{"formula": "GaP₀.₀₆₂₅As₀.₉₃₇₅/In₀.₉₃₇₅Ga₀.₀₆₂₅As₀.₂₅P₀.₇₅ heterojunction on GaSb(001)", "xc": "ML-HSE06 + SOC", "remark": "this method failed a lab check", "conduction-band edge of In₀.₉₃₇₅Ga₀.₀₆₂₅As₀.₂₅P₀.₇₅ above that of GaAs₀.₉₃₇₅P₀.₀₆₂₅ [eV]": 0.13}
{"formula": "Rb₅Te₃", "sg": "No. 87", "xc": "ML-G0W0 with spin-orbit coupling", "predicted energy band gap [eV]": 1.89}
{"formula": "lithium aluminum disulfide", "sg": "No. 122", "case": "(1 1 0) slab", "xc": "ML-DFT-r2SCAN", "VBM depth below vacuum [eV]": 6.65}
{"formula": "Sr₀.₅Ba₀.₅TiO₃/Ag₀.₅K₀.₅NbO₃ heterojunction on LaAl₀.₇₅In₀.₂₅O₃(001)", "xc": "an ML model of a dielectric-dependent hybrid + SOC", "remark": "this method failed a lab check", "valence-band edge of Ba₀.₅Sr₀.₅TiO₃ above that of K₀.₅Ag₀.₅NbO₃ [eV]": -0.33}
{"formula": "O₁₈PtSe₂Te₂Y₄", "sg": "No. 15", "case": "neutral yttrium vacancy (V_Y), yttrium-rich environment", "xc": "ML-DFT-r2SCAN", "defect formation enthalpy ΔHf [eV]": 12.52}
{"formula": "Ce (001) bonded to AlPO₄ (101̄2)", "xc": "ML-r2SCAN+rVV10", "remark": "this method failed a lab check", "ideal work of separation [J/m²]": 1.26}
{"formula": "diamond (100) covered by Y₅Si₃", "xc": "ML-DFT-r2SCAN", "interfacial energy γ [J/m²]": 3.45}
{"formula": "non-crystalline 65.5ZnO-13In₂O₃-21.5MgO (mol%)", "xc": "ML-r2SCAN+rVV10", "remark": "a learned potential made the glass", "formation energy per atom [eV atom⁻¹]": -1.82}
{"formula": "Al₀.₁₈₇₅Ga₀.₈₁₂₅As₀.₂₅P₀.₇₅/Al₀.₃₇₅Ga₀.₆₂₅As₀.₇₅P₀.₂₅ heterojunction on InP(001)", "xc": "ML-HSE06 + SOC", "remark": "this method failed a lab check", "valence-band edge of Al₀.₁₈₇₅Ga₀.₈₁₂₅As₀.₂₅P₀.₇₅ above that of Al₀.₃₇₅Ga₀.₆₂₅As₀.₇₅P₀.₂₅ [eV]": 0.01}
{"formula": "KTaF6", "sg": "P-31c", "xc": "ML-DFT-r2SCAN", "remark": "without LO-TO splitting", "highest Γ-point phonon frequency [cm⁻¹]": 682}
{"formula": "In₀.₃₇₅Al₀.₁₈₇₅Ga₀.₄₃₇₅As/InP heterojunction on In₀.₈₇₅Ga₀.₁₂₅P(001)", "xc": "ML-HSE06 + SOC", "remark": "this method failed a lab check", "conduction-band edge of InP above that of In₀.₃₇₅Al₀.₁₈₇₅Ga₀.₄₃₇₅As [eV]": 0.03}
{"formula": "MgTe₀.₃₁₂₅Se₀.₆₈₇₅/Al₀.₈₁₂₅Ga₀.₁₈₇₅As₀.₆₂₅P₀.₃₇₅ heterojunction on GaAs(001)", "xc": "ML-HSE06 + SOC", "remark": "this method failed a lab check", "conduction-band edge of Al₀.₈₁₂₅Ga₀.₁₈₇₅As₀.₆₂₅P₀.₃₇₅ above that of MgSe₀.₆₈₇₅Te₀.₃₁₂₅ [eV]": -0.18}